Machine-learned estimates follow: all values approximate what the named method would give, and none is a calculation or measurement. Some random noise has been added.

ML-predicted r2SCAN predicts the work of separation after relaxation for the NiAl(110)-on-Si-ended 312 MAX-type Ti3SiC2(0001) interface carrying 2.2 H atoms per square nanometre (remark: not checked against measurements) to be 2.10 J/m².
Next is a film of Au(111) on ReO3(110) (rhenium trioxide structure) with an amount of Mn equivalent to 3/4 ML at the interface (remark: this method has passed no lab check, and failed one on pairs that react), where ML-predicted r2SCAN+rVV10 puts the separation energy per unit area (after relaxation, impurity kept on the side that minimizes the energy) at 2.22 J/m².
Next is the Bi(0001)/anti-anatase-type Mo2N(100) interface after the addition of Cl at 2.57 monolayer coverage (remark: this method has passed no lab check, and failed one on pairs that react), where ML-predicted r2SCAN+rVV10 puts the interfacial work of separation (both surfaces relaxed, impurity retained by the one that binds it more strongly) at 1.2 J/m2.
This section concerns a film of Ag(111) on RuO2(110) (rutile structure) with S at 1/4 monolayer coverage at the interface (remark: not checked against measurements), whose work of separation in ML-predicted r2SCAN is 0.84 J/m².
If ML-predicted r2SCAN is used for W(110) on rhombohedral perovskite-type LaAlO3(10-14) with a sheet density of 1.2e15 Mn atoms per cm² where the two meet (remark: not checked against measurements), the resulting work of separation (relaxed separated slabs minus the joined interface, per unit area, with the impurity on its preferred side) is 1.87 J/m².
